Estimated by a model fitted to DFT

When Pm-3m TiIr3(110) on P63mc BeO(10-10) is calculated with surrogate r²SCAN+rVV10 (remark: this method failed a lab check: work of separation), the work of interfacial separation is 1.16 J/m².
We ran surrogate r²SCAN+rVV10 on cuprite Cu2O (111) grown on rhombohedral RbDyO2 (0001) and found that its work of interfacial separation is 0.55 J/m².
When Fm-3m Ar(100) on Pm-3m RbGeI3(100) is calculated with surrogate r²SCAN+rVV10, the work of interfacial separation is 0.11 J/m².
We ran surrogate r²SCAN+rVV10 on hexagonal VB2 (10-11) grown on CaCu5-type YCo5 (10-10) and found that its work of interfacial separation is 3.97 J/m².
When orthorhombic AuSn4 (010) grown on trigonal Sc2C (01-11) is calculated with surrogate r²SCAN+rVV10, the work of interfacial separation is 1.8 J/m².
When Fd-3m C(111) on P-3m1 HfS2(0001) is calculated with surrogate r²SCAN+rVV10, the work of interfacial separation is 0.68 J/m².
We ran surrogate r²SCAN+rVV10 on R-3m RbLaSe2(0001) on R-3 MnTiO3(0001) and found that its work of interfacial separation is 0.53 J/m².
When orthorhombic PdSe2 (001) grown on orthorhombic CsPbBr3 (010) is calculated with surrogate r²SCAN+rVV10, the work of interfacial separation is 0.36 J/m².
When rhombohedral Ga2O3 (10-11) grown on rhombohedral RbYS2 (0001) is calculated with surrogate r²SCAN+rVV10, the work of interfacial separation is 0.47 J/m².
We ran surrogate r²SCAN+rVV10 on Fm-3m Cu(110) on Cmcm CaAg(010) and found that its work of interfacial separation is 2.11 J/m².
When hexagonal NbB2 (10-11) grown on tetragonal HfO2 (100) is calculated with surrogate r²SCAN+rVV10 (remark: this method failed a lab check: work of separation), the work of interfacial separation is 1.57 J/m².
We ran surrogate r²SCAN+rVV10 on an Y (0001) coating on ScB2 (10−11) (remark: this method has passed no lab check, and failed one on pairs that react) and found that its work of separation (WoS) is 2.68 J/m².
We ran surrogate r²SCAN+rVV10 on CsCl-type YbIn (100) grown on tetragonal BiOF (001) (remark: this method failed a lab check: work of separation) and found that its work of interfacial separation is 1.34 J/m².
We ran surrogate r²SCAN+rVV10 on orthorhombic LaRh (010) grown on tetragonal HfO2 (001) (remark: this method failed a lab check: work of separation) and found that its work of interfacial separation is 1.17 J/m².
When C2/m Ni3Sn4(100) on P63/mmc Mo2GaC(0001) is calculated with surrogate r²SCAN+rVV10, the work of interfacial separation is 3.79 J/m².
We ran surrogate r²SCAN+rVV10 on rhombohedral BaGeF6 (01-12) grown on rock-salt TbN (100) and found that its work of interfacial separation is 0.87 J/m².